Surrogate-model predictions

According to surrogate r2SCAN+rVV10, Ccce AuSn4(010) on Pm-3m HfRu(110) has a work of separation per unit area of 2.57 J/m^2. At the surrogate r2SCAN+rVV10 level, the tetragonal Sn(110)/monoclinic Sb2AsS2(20-1) interface (remark: this method failed a lab check: work of separation) shows a work of separation per unit area of 0.5 J/m^2. At the surrogate r2SCAN+rVV10 level, CuZn(110) on Li2O(110) (antifluorite structure) (remark: this method failed a lab check: a work of adhesion's change between two substrates) shows an interface separation energy of 1.06 J/m^2. According to surrogate r2SCAN+rVV10, the α-BiTaO4(110)/tetragonal SnO2(100) interface has a work of separation per unit area of 1.77 J/m^2. At the surrogate r2SCAN+rVV10 level, the tetragonal W2B(211)/hexagonal Be(10-11) interface shows a work of separation per unit area of 4.42 J/m^2. At the surrogate r2SCAN+rVV10 level, the hexagonal Ru(0001)/cubic YZn(111) interface shows a work of separation per unit area of 3.6 J/m^2. According to surrogate r2SCAN+rVV10, the fcc Al(110)/hexagonal Tm(10-11) interface has a work of separation per unit area of 2.67 J/m^2. According to surrogate r2SCAN+rVV10, the fcc Au(111)/enargite-type Cu3PSe4(010) interface (remark: this method failed a lab check: work of separation) has a work of separation per unit area of 0.86 J/m^2. At the surrogate r2SCAN+rVV10 level, Pnma Ni2Ge(100) on Pm-3m YMg(110) shows a work of separation per unit area of 2.95 J/m^2. According to surrogate r2SCAN+rVV10, the hexagonal Mo2GaC(0001)/rhombohedral B6As(0001) interface (remark: this method failed a lab check: work of separation) has a work of separation per unit area of 4.69 J/m^2. According to surrogate r2SCAN+rVV10, I4/mmm Dy2O2Te(102) on I-42d CuBSe2(110) has a work of separation per unit area of 0.62 J/m^2. According to surrogate r2SCAN+rVV10, the cubic SrPd2(111)/CsCl-type YbIn(111) interface has a work of separation per unit area of 2.28 J/m^2. At the surrogate r2SCAN+rVV10 level, the cubic Ir(110)/tetragonal TaO2(101) interface shows a work of separation per unit area of 3.69 J/m^2. According to surrogate r2SCAN+rVV10, Al(111) on a NiSi(210) substrate (remark: this method has passed no lab check, and failed one on pairs that react) has an interface separation energy of 2.48 J/m^2. According to surrogate r2SCAN+rVV10, Au(001) on a Mo5Si3(101) substrate (remark: this method has passed no lab check, and failed one on pairs that react) has an interface separation energy of 2.92 J/m^2. At the surrogate r2SCAN+rVV10 level, the cubic MgSe(100)/cubic SiGe(110) interface shows a work of separation per unit area of 0.71 J/m^2. At the surrogate r2SCAN+rVV10 level, the tetragonal Sn(100)/perovskite GdScO3(110) interface (remark: this method failed a lab check: work of separation) shows a work of separation per unit area of 0.62 J/m^2. According to surrogate r2SCAN+rVV10, the rhombohedral Al2O3(01-12)/tetragonal CdAs2(100) interface has a work of separation per unit area of 0.67 J/m^2. At the surrogate r2SCAN+rVV10 level, the fcc Co(110)/rock-salt HoS(100) interface shows a work of separation per unit area of 2.15 J/m^2. According to surrogate r2SCAN+rVV10, the cubic Ge(110)/cubic RbGeI3(100) interface has a work of separation per unit area of 0.51 J/m^2. At the surrogate r2SCAN+rVV10 level, Fm-3m Au(110) on Cmcm ZrSi2(001) shows a work of separation per unit area of 2.63 J/m^2. At the surrogate r2SCAN+rVV10 level, Sr(001) on a SnO2-terminated BaSnO3(001) substrate (remark: this method failed a lab check: a work of adhesion's change between two substrates) shows an interface separation energy of 2.66 J/m^2. According to surrogate r2SCAN+rVV10, the cubic ErSb(100)/stannite Cu2CdSnTe4(101) interface (remark: this method failed a lab check: work of separation) has a work of separation per unit area of 0.75 J/m^2. According to surrogate r2SCAN+rVV10, the rock-salt ThSe(100)/cubic GaSb(100) interface (remark: this method failed a lab check: work of separation) has a work of separation per unit area of 1.62 J/m^2.